Estimates for ideal, clean interfaces

ML-estimated r²SCAN+rVV10 run on C49 ZrSi2(001) on top of hexagonal La(0001) finished: separation work = 2.63 J/m2
ML-estimated r²SCAN+rVV10 run on P63/mmc Be(0001) on I-42d AgAlSe2(110) (remark: this method failed a lab check: work of separation) finished: separation work = 0.81 J/m2
ML-estimated r²SCAN+rVV10 run on Pnma Mg2SiO4(100) on Fdd2 Sr3P4(010) finished: separation work = 0.94 J/m2
ML-estimated r²SCAN+rVV10 run on R-3m Bi(0001) on Cmc21 Bi2GeO5(100) (remark: this method failed a lab check: work of separation) finished: separation work = 0.25 J/m2
ML-estimated r²SCAN+rVV10 run on α-Co2Si(100) on top of high-temperature BaGeO3(001) (remark: this method failed a lab check: work of separation) finished: separation work = 1.31 J/m2
ML-estimated r²SCAN+rVV10 run on cubic TaIr3(111) on top of cubic LaSb(100) finished: separation work = 2.5 J/m2
ML-estimated r²SCAN+rVV10 run on Mn5Si3-type Ti5Si3(10-10) on top of tetragonal Nb3Si(110) finished: separation work = 4.73 J/m2
ML-estimated r²SCAN+rVV10 run on 3C-Ag(111) on top of γ-Ni(100) finished: separation work = 3.13 J/m2
ML-estimated r²SCAN+rVV10 run on cubic SrHg(100) on top of tetragonal Th2N2Te(102) (remark: this method failed a lab check: work of separation) finished: separation work = 0.89 J/m2
ML-estimated r²SCAN+rVV10 run on cubic ScAl3(110) on top of B1 ThSe(100) finished: separation work = 1.47 J/m2
ML-estimated r²SCAN+rVV10 run on R-3m PtTe(0001) on P-3m1 SrMg2Sb2(0001) (remark: this method failed a lab check: work of separation) finished: separation work = 0.62 J/m2
ML-estimated r²SCAN+rVV10 run on tetragonal Nb5Se4(100) on top of cubic CdF2(111) (remark: this method failed a lab check: work of separation) finished: separation work = 0.7 J/m2